Approximate values: calculated results with some random noise added.

Within approximate r2SCAN, the partition energy (inside In0.5Ga0.5As less inside InP) for Sn in place of Ga or In at the interface of In0.5Ga0.5As on InP(001) (1.43×10¹⁴ per cm²) comes to about -0.26 eV.
In the case of monolayer MoSSe (Se side down) on Nb2CS2 (remark: this method failed a lab check: a barrier's change between two contacts, against spectra), the hole barrier from approximate r²SCAN+rVV10 with HSE06 band edges is about 0.84 eV.
The approximate r2SCAN transition level above valence band (+3/+2) for the N-Zr pair (N_{O}–Zr_{Sc}) in cubic Sc2O3 is about 0.9 eV.
As for Al on Zr's site next to a vacancy of O in HfZrO4 (Pc, an ordered alloy), the binding energy (positive if they attract) (Fermi level at mid-gap) with approximate HSE06 comes out at 1.2 eV.
This section concerns the B-for-Si substitution in layer 1 of a-Ti0.50Si0.50/Si interface sample 23 (site 1, NN: 1 Ti + 4 Si), whose segregation energy from the bulk in approximate r²SCAN (VASP, relaxed) is -0.75 eV.
Note on migration of the W interstitial in 3C-SiC (F-43m, +1 charge state, unpaired electrons: 1): migration barrier (in all three dimensions) with approximate r2SCAN is 1.6 eV.
System: the Cl-Zn pair (Cl_{O}–Zn_{Ga}) in beta-Ga2O3; functional: approximate r2SCAN; lowest energy found relative to the nearest pair (charge 0, 3.55 Å apart): 0.86 eV.
Modelling the Sn-Cu pair (Sn_{Hf}–Cu_{i}) in m-HfO2 with approximate r2SCAN, one finds that the metastable transition level above valence band (0/-1) is about 3.1 eV.
In approximate r²SCAN (Ansatz, on VASP's structure, k points: 4), the segregation energy from the bulk associated with Ga for Si in the film (site 8, with 7 Ti and 2 Si as neighbours) at a contact of amorphous Ti0.50Si0.50 on Si, sample 15 is about 0.01 eV.
With approximate HSE06, the binding energy (positive if they attract) (C_O(-2) + Lu_Hf(-1) → C_O–Lu_Hf(-3)) for the C-Lu pair (C_{O}–Lu_{Hf}) in m-HfO2 is -0.77 eV.
What does approximate HSE06 give for the top of the highest hop in which the guest moves of vacancy-assisted diffusion of substitutional S on O sites in bixbyite In2O3 (Ia-3, +2 charge state)? about 2.03 eV.
Within the approximate r2SCAN approximation, the vacancy formation energy for vacancy-assisted diffusion of substitutional Ru on W sites in W takes the value about 4.0 eV.
We report the approximate HSE06 migration barrier (in all three dimensions) for migration of the Na interstitial in ZnSe (+1 charge state) as about 0.7 eV.
In approximate r²SCAN with HSE06 band edges, the hole barrier associated with a CuAl2/AlGaN2(10-10) Schottky junction (remark: this method failed its lab check) is about 2.31 eV.
For a system consisting of the Al-O pair (Al_{Y}–O_{i}) in cubic Y2O3 (Ia-3), the approximate HSE06 metastable transition level below conduction band (+2/+1) is 4.65 eV.
The short answer is that the approximate r2SCAN segregation energy (from the interior of Si0.75Ge0.25) for Al in place of Ge or Si at the interface of Si on Si0.75Ge0.25(001) (0.83×10¹⁴ per cm²) (remark: the alloy is an ordered stand-in) is about 0.00 eV.
Density functional theory with approximate r2SCAN puts the transition level above valence band (-1/-2) for the Mg-vacancy pair (Mg_{Zr}–V_{O}) in monoclinic ZrO2 (P21/c) at 3.82 eV.
